Estimates, from a fitted model

Columns: ML-estimated formation enthalpy [eV per atom]; ML-estimated hardness H [GPa]
Sm3BO6, -3.61 8.2
KSrN, -0.34 2.32
Pm-3m NaH2ISe, -0.61 0.59
GdMoRhO5, -2.31 7.9
Cmcm Ga2Co, -0.25 5.6
TiLi2Cl6, -1.91 1.05
Nb2Te5, -0.45 2.72
SrSi3, -0.29 5.6
IrHf2, -0.78 6.6
Ca9C3N2, -0.52 3.68
Ni2CsCl5, -1.37 1.39
Hg(VF6)2, -2.46 1.80
terbium sesquiselenide (Tb2Se3), -2.11 2.87
Mn6N5.3O0.1, -0.42 9.5
Cmmm Co6Zn5Ge, -0.15 5.4
K2TiO3, -2.69 3.22
LaPS4, -1.34 2.18
Al17Ce2, -0.26 3.88
H4Se4, -0.03 0.67
Ti2Hf, -0.03 2.76
potassium tetrabromoaluminate (KAlBr4), -1.67 0.461
CoHgI3, -0.32 1.01
LiNO2, -1.00 0.88
Lu0.32Mo0.68O2, -2.56 8.8
Li5Hf4Mn, -0.01 1.76
Ir4N, 0.26 8.0
ZnPH3O5, -1.77 2.81
Fe4O, -0.40 5.5
ZnRbCs3H6, -0.31 1.51
HgBa2CaAg0.12Cu1.88O6.22, -1.91 4.92
AlBrO, -2.54 3.62
Immm MnPr2N3, -1.36 9.2